These calculated values have been blurred a little, so none is exact

approximate HSE06 predicts that a complex of a vacancy on the Si site and an O interstitial in 4H-SiC (remark: v_Si–O_i(-2) can rearrange into a lower defect; v_Si–O_i can rearrange into a lower defect; v_Si can rearrange into a lower defect) has a defect-pair binding energy for v_Si(-2) + O_i(0) → v_Si–O_i(-2) of 2.26 eV.
approximate HSE06 predicts that a complex of the Zr-on-Hf substitution and Ta occupying one Hf site at nearest-neighbour separation in polar orthorhombic HfO2 has a binding energy (attraction positive) for Ta_Hf(+1) + Zr_Hf(0) → Ta_Hf–Zr_Hf(+1) of 0.29 eV.